Properties predicted by machine learning (not calculations).

[ML-r2SCAN] ScMoO4Br (C2/m): formation enthalpy = -2.5 eV atom⁻¹
[ML-r2SCAN] MoNi2Pt9 (P4/mmm): G = 91 GPa
[ML-HSE06 with spin–orbit coupling] AlGaN (Al content 18.75%)/MgZnO (Mg content 37.5%) interface (substrate: GaN(0001)) (remark: this method failed a lab check): valence-band edge of Al0.1875Ga0.8125N above that of Mg0.375Zn0.625O = 0.1 eV
[ML-r2SCAN] Zn6PdO8 (Fm-3m), at 300 K: isotopically pure κph = 6 W/mK
[ML-r²SCAN+rVV10] K2Sr4SbAsS2 (Cmcm): estimated energy band gap = 1.1 eV
[ML-r²SCAN+rVV10 with HSE06 band edges] Lu2Si2O7 (110) contacted by YGe3 (021) (remark: this method failed a lab check): electron injection barrier = 2.2 eV
[ML-r2SCAN] PrY2MnFe2O6 (P63/mmc): G = 56 GPa
[an ML model of the study of adsorption in HSE06 (starting from r²SCAN's structures)] InSbSe (R-3m), (0001) slab: sulfur adsorption energy calculated with the HSE06 hybrid functional = 1.5 eV
[ML-r²SCAN+rVV10] YAu4P2F (Cmmm): formation enthalpy = -0.9 eV atom⁻¹
[ML-r²SCAN with HSE06 band edges] YPd3/diamond (100) (remark: this method failed a lab check): electron injection barrier = 4.4 eV
[ML-HSE06] PbTiO3 (lead titanate) (Fd-3m): estimated energy band gap = 2.9 eV
[ML-rev-vdW-DF2] Tb3In5S12 (Cmce): formation enthalpy = -1.2 eV atom⁻¹
[ML-HSE06 with spin–orbit coupling] In0.4375Ga0.5625As0.875P0.125/In0.4375Al0.375Ga0.1875As interface (substrate: InAs(001)) (remark: this method failed a lab check): conduction-band edge of In0.4375Al0.375Ga0.1875As above that of In0.4375Ga0.5625As0.875P0.125 = 0.3 eV
[ML-r2SCAN] CdTe2 (Pbca), (100) slab: surface formation energy = 0.2 J/m^2
[ML-r²SCAN+rVV10] CsAgZrS3 (P21/m), neutral Ag monovacancy, Ag-rich: E_form = 0.7 eV
[ML-r²SCAN+rVV10] Y2Ti3Te3O18 (R32), neutral O monovacancy, O-rich: E_form = 2.2 eV